Machine-learning estimates, not calculations

We ran estimated r²SCAN+rVV10 on Pb(001) on A-type sesquioxide-structured La2O3(0001) (remark: this method failed a lab check: a work of adhesion's change between two substrates) and found that its interface separation energy is 0.4 J m⁻².

When the FeSn(10-10) (P6/mmm)/BaF2(111) (Fm-3m) interface is calculated with estimated r²SCAN+rVV10 (remark: this method failed a lab check: work of separation), the work of separation per unit area is 0.3 J m⁻².